Formula, Theory, Remark, Work of separation (WoS) [J/m^2]
film of BaZnOS(010) on AgLaOS(001), ML-r2SCAN+rVV10, this method failed a lab check, 0.78